Estimated by a model fitted to DFT

formula; functional; remark; interfacial work of separation [J/m2]
ZrN (110) (rock salt type) covered by CuAu (101); ML-estimated r2SCAN+rVV10; this method has passed no lab check, and failed one on pairs that react; 2.82
LaCuO3 (01-12) on a NaNO3 (10-14) substrate; ML-estimated r2SCAN+rVV10; this method failed a lab check: work of separation; 0.82